Estimates, from a fitted model

compound | ML-estimated direct gap [eV]
CsSe: 2.3
Cd3Hg2TeS4: 1.1
VMg2O3: 3.3
Cs2Sc2Sb2O7: 4.2
Pb0.59Sr0.41Ti0.995Mn0.005O3: 3.5
Hf3Te8O8: 1.5
AlGe6O10: 4.7
Li2InBr5: 4.1